Estimates, from a fitted model

# ML-estimated band gap [electron-volts]; ML-estimated bulk modulus K [GPa]; ML-estimated atomic volume Ω [Å³]; ML-estimated melting point [K]
Sc₂TeS₂, 1.45 52 23.9 1742
Rb₂Hg₂PtCl₈, 2.77 16.4 28.2 619
OAuN₂, 2.31 22.1 15.35 447
Ag₃Se₀.₁S₀.₉I (Im3̄m), 1.00 44.3 23.6 923
Er₀.₇Sb₀.₃SCl, 2.29 35.2 24.9 1059
Li0.85Cu0.15N3 (C2/m), 3.10 22.8 11.46 484
Zr₀.₉Cr₀.₁Cl₃, 1.38 16.3 27.1 756
Sm₁₀Se₃.₅Te₁₀.₅O, 1.04 54 29.6 1697
GdAl₃Fe₄O₁₂, 2.21 208 10.00 1758
Li₄Zn₂Sb₂IrO₉, 2.16 88 11.16 1240
K₂PbO₂, 2.51 26.9 22.4 965
Cs2LiErBr6, 5.89 17.6 33.6 993
NdHfFeO₅, 2.23 156 12.74 2055
La₂CdSe₄, 1.92 60 27.9 1625
NaRbMn₂O₅, 1.50 71 13.53 1362
Br₀.₁₅I₀.₈₅, 1.24 7.3 42.3 332
Tl₂B(PO₄)₃, 3.77 57 12.65 1108
LiHSeS₀.₇₅O₂.₂₅, 4.14 21.5 13.63 508
Zr₁.₈₆CuS₃.₉O₀.₁, 1.18 94 20.1 1644
PbSb₁.₇₅Si₀.₂₅Te₄, 0.32 35.5 31.7 819
Ba3F3BiS3, 1.92 47.1 24.0 1411
KSmGeSe₃.₈₄S₀.₁₆, 2.21 24.3 28.7 1158
BaV₂SO₈, 1.94 53 13.32 1302
Na₂Si₁.₅Ir₀.₅O₅, 2.57 66 12.50 1224
CsInSn₂Te₆, 1.10 16.0 38.5 839
AsH₄NCl₆, 3.82 10.1 18.78 290
AsOI, 2.54 18.0 25.3 585
DySeLaO₂, 3.35 99 19.03 2207
Ba₂GdGaS₅ (Cmc2₁), 3.15 52 25.7 1615
SnIn₂MnN₅, 1.09 162 12.74 1423
KAs₀.₂P₀.₈O₃, 5.91 32.3 15.27 969
Mg₀.₉CsPPb₀.₁O₄, 5.80 43.2 16.54 1336